Approximate values from a learned model for real and hypothetical materials (not calculations)

ML-r²SCAN, quasi-harmonic to first order run on Ga2WN4 (space group P2/c) finished: mean linear thermal expansion coefficient at 300 K from r2SCAN = 4.2 ppm/K
ML-r²SCAN with HSE06 band edges run on PtZn/β-Ga2O3(001) Schottky contact (remark: this method failed a lab check) finished: φBn = 1.00 eV
ML-r2SCAN run on Cr in Ir at 450 K finished: grain-boundary segregation free energy ΔG_seg = -0.13 eV
ML-HSE06 run on Cr3TcB8 (space group Pm) finished: predicted electronic band gap = 0.00 eV
ML-r2SCAN run on NaAu3Hg4Tl (space group P6/mmm), (10-10) slab finished: vacuum work function = 3.77 eV
ML-r²SCAN+rVV10 run on Zr(0001) coating on Sc-terminated ScB2(11−21) (remark: this method failed a lab check) finished: ideal work of separation (W_sep) = 2.90 J/m²
ML-r2SCAN run on K3Sr7HfBi6Au3O24 (space group P-1) finished: static εr = 16.8
ML-r²SCAN+rVV10 run on Ba6N3H2I (space group P-3m1), (0001) slab finished: VBM depth below vacuum = 4.43 eV
ML-r²SCAN+rVV10 run on amorphous Ga30In30Zn22Sn18 oxide (remark: a learned potential made the glass) finished: formation energy = -1.80 eV atom⁻¹
ML-r²SCAN with HSE06 band edges run on Ag2Al2SeTe3 (space group C2), Se antisite on the Al site (remark: further charges may be stable) finished: (1+/0) level relative to the valence band maximum = 0.42 eV
ML-r2SCAN run on amorphous S66Ti22Sc12 oxynitride with 21% N (remark: a learned potential made the glass) finished: predicted band gap including tail states = 2.02 eV
an ML model of a dielectric-dependent hybrid + SOC run on SrHfxSn1−xO3 (x = 0.5)/SrHfO3 interface grown on PrScO3(001) (remark: this method failed a lab check) finished: conduction band discontinuity ΔEc (positive if higher in SrHfO3) = -0.24 eV
ML-r²SCAN+rVV10 with HSE06 band edges run on Fm-3m Al(110) on P21/c Ca3WO6(10-1) (remark: this method failed a lab check) finished: φBn = 0.41 eV
ML-r2SCAN run on Ta2Te3 (space group P21/m), (1 0 -1) slab finished: meta-GGA (r2SCAN) adsorption energy for *H = 0.23 eV
ML-r²SCAN+rVV10 run on EuY3Sc3Zn2Ge11 (space group P63/mmc), (10-11) slab finished: surface energy σ = 1.33 J/m²
ML-HSE06 + SOC run on Al0.875Ga0.125As0.0625Sb0.9375/AlN interface grown on InP(001) (remark: this method failed a lab check) finished: conduction band discontinuity ΔEc (positive if higher in AlN) = 0.27 eV